Machine-learning estimates, not calculations

According to ML-DFT-HSE06, a Be-on-Si substitution complexed with the Fe interstitial in 4H-SiC has a binding energy Eb ((Be_{Si}-Fe_{i}) (q = 0) formed from Be_{Si} (q = -1) + Fe_{i} (q = +1), energy cost of separating the pair) of 2.56 eV.
At the ML-DFT-HSE06 level, an As-on-N substitution complexed with a Sr-on-Ga substitution in hexagonal GaN shows a binding energy Eb ((As_{N}-Sr_{Ga}) (q = +3) formed from As_{N} (q = +1) + Sr_{Ga} (q = +1) + h⁺, energy cost of separating the pair) of 1.18 eV.
According to ML-estimated DFT-HSE06, Pt on Si's site next to interstitial Cl in diamond cubic Si (Fd-3m) has a binding energy Eb ((Pt_{Si}-Cl_{i}) (q = 0) formed from Pt_{Si} (q = -1) + Cl_{i} (q = +1), energy cost of separating the pair) of 1.23 eV.
At the estimated DFT-HSE06 level, a Cu-on-Zr substitution complexed with a N-on-O substitution in monoclinic ZrO2 (remark: shallow levels aren't counted) shows a (3−/4−) CTL above the VBM of 3.49 eV.